Surrogate-model predictions

Compound & Symmetry & System & Theory & Migration barrier [eV] \\
\hline
HfO2 & P21/c & N migration by the interstitial mechanism, monoclinic, charge -1 & ML-predicted r2SCAN meta-GGA & 1.97 \\